ML estimates for materials that may not exist (not calculations)

We ran ML-DFT (r2SCAN) on CaMgZnP2 (P3m1) (at 300 K) and found that its lattice thermal conductivity without isotope scattering is 5.1 W m-1 K-1.

We ran ML-RPBE on the (11-23) surface plane of Ba5Bi6O18 (R3m) and found that its ΔE_OH* (RPBE) is 0.59 eV.

We ran ML-r2SCAN+rVV10 on the (201) surface plane of IrZn2Sb (P21) and found that its vacuum work function is 4.55 eV.

We ran ML-r2SCAN+rVV10 on CaMn (P63/mmc) and found that its predicted energy gap is 0.00 eV.